Surrogate-model predictions

Crystal  Space group  Case  Theory  Remark  Result
rutile SnO2  -  complex of one Y atom in place of a host Sn atom and interstitial C at nearest-neighbour separation  surrogate HSE06  -  binding energy for E_F pinned at the valence band's top 1.63 eV
CaF2  Fm-3m  Cl at an interstitial site directly beside As occupying one F site  surrogate HSE06  -  binding energy for all-neutral constituents 1.77 eV
molybdenite (MoS2)  P63/mmc  As on Mo's site next to P on Mo's site  ML-predicted HSE06  -  binding energy for all-neutral constituents 0.48 eV
polar orthorhombic HfO2  -  complex of nitrogen replacing an oxygen atom and a vacancy on the oxygen site  ML-predicted HSE06  shallow levels aren't counted  +7/+5 level relative to the VBM 0.78 eV
C  -  Cr_C–V_C complex in the +1 charge state, diamond-cubic  ML-HSE06  -  diffusion barrier 8.63 eV
4H-SiC  P63mc  Mg on Si's site next to S on C's site  estimated HSE06  -  binding energy (positive if they attract) (between neutral defects) 6.18 eV
α-aluminum oxide  R-3c  complex formed by a substitutional Lu impurity at the Al site and vanadium in an interstitial position  surrogate HSE06 hybrid DFT  shallow levels aren't counted  (+1/0) defect level above the top of the valence band 6.08 eV
HfZrO4  Pc  Ba at a site normally held by Hf directly beside Mg substituting for Hf, an ordered alloy  estimated HSE06  shallow levels aren't counted  position of the -2/-4 level above the VBM 2.23 eV
zinc-blende GaP  -  O replacing a P atom beside a Mo atom occupying a Ga site  ML-predicted HSE06  shallow levels aren't counted  thermodynamic charge transition level (+1/0) from the valence band 0.98 eV
BeO  P63mc  interstitial zirconium diffusion, wurtzite, charge +2  surrogate r2SCAN  -  rate-limiting migration barrier 1.71 eV
zinc-blende InP  -  Na_In-V_In pair  estimated HSE06  -  defect-pair binding energy for Na_In(-1) + v_In(0) → Na_In–v_In(-1) 1.09 eV
cubic Y2O3  Ia-3  complex of the P_O substitutional defect and substitutional Li on the Y site at nearest-neighbour separation  surrogate HSE06  shallow levels aren't counted  ε(+1/-1) above the valence band maximum 3.23 eV